Approximate values from a learned model for real and hypothetical materials.

| formula | space group | system | method | remark | result |
|---|---|---|---|---|---|
| Ti5Si3 on H-terminated diamond(111) | - | - | ML-r2SCAN | - | interface energy E_int 1.11 J m-2 |
| Sc5Zn2P | Pnma | - | ML-r2SCAN | - | estimated electronic band gap 0.00 eV |
| LaNi₂Si₂ (101) | I4/mmm | - | ML-r2SCAN | - | E_vac − E_F 4.18 eV |
| Sc3AsSe | P4/nmm | - | ML-r2SCAN | - | plasma energy 2.97 eV |
| Rb2Sr2Al2Br11F | Cm | - | ML-r2SCAN | - | clamped-ion permittivity ε_∞ computed with the r2SCAN functional 2.76 |
| AsBrF2 | Pca21 | - | ML-HSE06, on the structure from r2SCAN+D4 | - | electronic contribution to the relative permittivity at the HSE06 level 2.65 |
| a-Sb₄₁Te₅₂S₇ | - | - | ML-r2SCAN+rVV10 | a learned potential made the glass | energy of formation -0.01 eV per atom |
| Y2OAlSb | R3m | - | ML-r2SCAN+D4 | - | G 43.9 GPa |
| GaP₀.₅As₀.₅/Al₀.₂₅Ga₀.₇₅Sb₀.₇₅P₀.₂₅ heterojunction, strained to GaAs (110) | - | - | ML-HSE06 + spin-orbit coupling | this method failed a lab check | valence-band offset (GaAs₀.₅P₀.₅ minus Al₀.₂₅Ga₀.₇₅Sb₀.₇₅P₀.₂₅) -0.87 eV |
| Rb3As4OI2Cl4F7 | P1 | - | ML-HSE06 | - | ion-clamped dielectric constant 2.67 |
| P63/mmc Cr2AlC(0001) on P63/m Si3N4(10-10) | - | - | ML-r2SCAN+rVV10 with HSE06 band edges | this method failed a lab check | n-type SBH 3.42 eV |
| La₄Rh₇Sb₆ | Im3̄m | La_Rh–Rh_La double antisite, charge: 0 | ML-r2SCAN | - | site-exchange energy for two neighboring atoms 3.58 eV |